- chalcopyrite CuInTe2(001) with a CsCl-type PrHg(100) overlayer: ML-r2SCAN+rVV10 with HSE06 band edges (remark: this method failed a lab check; 4f levels left out) hole barrier height 0.44 eV
- CaIrSn2 (Cmcm): ML-DFT (r2SCAN) magnetic moment per atom 0.000 μB/atom
- rhombohedral KO2Tm (R-3m), point defect K_i: ML-r2SCAN with HSE06 band edges (remark: further charges may be stable; 4f levels left out) (0/+1) CTL below the CBM 0.03 eV
- monoclinic FInN (C2/m): ML-r2SCAN+rVV10 shifted to the HSE06 gap optical absorption edge at 1 μm⁻¹ (direct transitions only) 3.28 eV
- tetragonal ordered MgTe0.5Se0.5 (I-42d): ML-r2SCAN+rVV10 average phonon frequency 175 1/cm
- cubic AuNiSn (F-43m): ML-DFT (r2SCAN) quasi-static Q_LSPR (−ε_1/ε_2) at 633 nm 0.35
- tetragonal Ag2NiY (P4/mmm): ML-DFT (r2SCAN) C66 45.8 GPa
- non-crystalline HfBOxNy (Hf:B = 87:13, O:N = 81:19): ML-r2SCAN+rVV10 (remark: a learned potential made the glass) average cation CN 5.89
- V3Ni3Cu2 (Pmmm): ML-DFT (r2SCAN) ε_2 at 3 eV excluding the intraband (Drude) term 20.7
- hexagonal AuPdSb2Sr2 (P-6m2): ML-r2SCAN+rVV10 ε_2 at 1.5 eV excluding the intraband (Drude) term 7.4
- P63/mmc Ta2GaC(0001) on I41/a SrMoO4(001): ML-r2SCAN+rVV10 with HSE06 band edges (remark: this method failed a lab check) hole barrier height 4.56 eV
- orthorhombic CsMoO7Tc (Pnnm): ML-r2SCAN+U+rVV10 estimated smallest valence-to-conduction band separation at the same k-point 2.91 eV
- tetragonal CuGdSb2 (P4/nmm): ML-DFT (r2SCAN) universal anisotropy factor A_U 0.48
- monoclinic CaO6Sr2W (P21/c), (10-1) surface: ML-DFT (r2SCAN) tensile surface stress τ averaged over in-plane directions 0.88 N/m
- rhombohedral BiCaO6Y2 (R3): ML-DFT (r2SCAN) estimated smallest valence-to-conduction band separation at the same k-point 0.84 eV
- trigonal Ga2LaPt4Ta (P3m1): ML-DFT (r2SCAN) reflectance dip wavelength 559 nm